To the reader: each result here is what a machine-learned model estimates the named functional would give, not a calculation or measurement. Some random noise has been added.

For the pair binding energy of SiGe (F-43m) with interstitial S sitting right next to interstitial C (remark: all defects neutral), estimated HSE06 yields about 1.98 eV.
With estimated HSE06, the pair binding energy for Ge (Fd-3m) with O at an interstitial site sitting right next to Cd occupying one Ge site (remark: all defects neutral) is about 0.4 eV.
Next is a pair of adjacent defects in SiGe, ordered as zinc blende (the real alloy is random) comprising an interstitial O atom and substitutional C on the Ge site (remark: all defects neutral), where estimated HSE06 puts the defect-defect binding energy at 0.6 eV.
This section concerns a single S interstitial next to Ta at an interstitial site in germanium, whose defect binding energy (pair and separate parts all uncharged, positive means bound) in estimated HSE06 is 0.91 eV.
The estimated HSE06 functional places the defect binding energy (pair and separate parts all uncharged, positive means bound) for the nearest-neighbour configuration of one Al atom in an interstitial position and one Co atom in an interstitial position in Si (Fd-3m) at about 1.6 eV.
Going by estimated HSE06, the interstitial detachment energy (cost of moving the added interstitial far from the cluster, all species neutral) for a single Fe interstitial held at the In2V complex in Ge (Fd-3m) should be 1.5 eV.
The estimated HSE06 data give the stepwise interstitial binding energy for W at an interstitial site bound to a cluster of two In substituted next to a vacancy in germanium (remark: all defects neutral) as 2.11 eV.
As for a vacant site bordered by three C in substitutional positions in Si (Fd-3m) with the Ag_i defect attached, the capture energy (drop in energy on adding one neutral interstitial to the neutral cluster) with estimated HSE06 comes out at 4.2 eV.
The estimated HSE06 result for the neutral binding energy (referenced to the two isolated neutral defects, positive if pairing is favoured) of the nearest-neighbour configuration of an extra Zr atom between lattice sites and a single Al atom replacing Si in silicon is about 1.8 eV.
System: an interstitial Ag atom added to a dopant-vacancy complex of composition In4V in Si; functional: estimated HSE06; trapping energy (energy released when the neutral cluster binds one more neutral interstitial): 1.9 eV.
For the complex formed when the Nb_i defect joins a complex of one vacancy and four Ga on adjoining lattice sites in Ge, estimated HSE06 gives the neutral-interstitial binding energy as 2.6 eV.
